Surrogate-model predictions

crystal & functional & remark & W$_{sep}$ [J/m²] \\
\hline
ZnO$_2$H$_2$(001) covered by W$_5$Si$_3$(100) & ML-estimated r2SCAN+rVV10 & this method failed a lab check: work of separation & 1.5 \\
LaZn$_5$(10-10) covered by PrMg(100) & ML-estimated r2SCAN+rVV10 & - & 2.3 \\
AlGaN$_2$(100) [wurtzite (11-20)] covered by Ti$_3$Se$_4$(10-10) & ML-estimated r2SCAN+rVV10 & this method failed a lab check: work of separation & 1.2 \\
Co(0001) on Li-ended LiAlO2(101) (γ-LiAlO2 structure) & ML-estimated r2SCAN+rVV10 & this method failed a lab check: a work of adhesion's change between two substrates & 0.8 \\
YGa$_2$(10-11) covered by Mo$_5$Si$_3$(101) & ML-estimated r2SCAN+rVV10 & - & 2.9 \\
CuInS$_2$(110) covered by K$_2$SnCl$_6$(110) & ML-estimated r2SCAN+rVV10 & - & 0.3 \\
PdTe(10-10) covered by CoGe$_2$(110) & ML-estimated r2SCAN+rVV10 & - & 1.7 \\
Ir(001) on YB6(111) (calcium hexaboride structure) & ML-estimated r2SCAN+rVV10 & this method has passed no lab check, and failed one on pairs that react & 3.9 \\
Ru$_5$Si$_3$(010) covered by SrTl(100) & ML-estimated r2SCAN+rVV10 & - & 2.5 \\
RbCl(100) covered by In(110) & ML-estimated r2SCAN+rVV10 & this method failed a lab check: work of separation & 0.2 \\
Rb$_2$ZnCl$_4$(010) covered by PdSb$_2$(110) & ML-estimated r2SCAN+rVV10 & this method failed a lab check: work of separation & 0.4 \\
HgIn(10-14) covered by TaTe$_4$(100) & ML-estimated r2SCAN+rVV10 & - & 0.7 \\